These calculated values have been blurred a little, so none is exact.

Applied to antimony occupying the arsenic site at the boundary between the AlAs layer and the underlying GaAs(001) (sheet concentration of 1.56×10¹⁴ atoms/cm²), approximate DFT (r2SCAN) gives the segregation energy from bulk AlAs as about -0.29 eV.
For the segregation energy from bulk Si0.5Ge0.5 of interfacial Cu_i in Si0.5Ge0.5/Si(110) (sheet concentration of 1.19×10¹⁴ atoms/cm²) (remark: the alloy is an ordered stand-in), approximate hybrid DFT (HSE06) yields about -0.09 eV.
Modelling S in place of As at the interface of Al0.5Ga0.5As on GaAs(001) (0.78×10¹⁴ per cm²) with approximate DFT (r2SCAN), one finds that the segregation energy from bulk Al0.5Ga0.5As is -0.08 eV.
If you need the energy change on moving the impurity from bulk silicon to the interface for Pb replacing Ge or Si at the interface between Si0.5Ge0.5 and the Si(001) substrate (sheet concentration of 1.69×10¹⁴ atoms/cm²) (remark: the alloy is an ordered stand-in), approximate hybrid DFT (HSE06) gives -0.07 eV.
